Crystal  Symmetry  Theory  Formation energy from the elements [eV atom⁻¹]
hexagonal Rb2In2Sb2O  No. 194  ML-r²SCAN+rVV10  -0.85
cubic Zr3Cu15Ag14Ge7  No. 212  ML-r2SCAN meta-GGA  -0.07
Tl3CdIn10SbS10  R3m  ML-r²SCAN+rVV10  -0.59
orthorhombic Co2HfGe  No. 63  ML-r2SCAN meta-GGA  -0.39
tetragonal Zr4Sc10N9  No. 107  ML-r2SCAN meta-GGA  -1.71
Na3Co3MnO8  R-3m  ML-r²SCAN+U  -1.65
tetragonal Ti2CrCu  No. 123  ML-r2SCAN meta-GGA  -0.02
triclinic Y8Zr8Mn2C5  No. 2  ML-r2SCAN meta-GGA  -0.32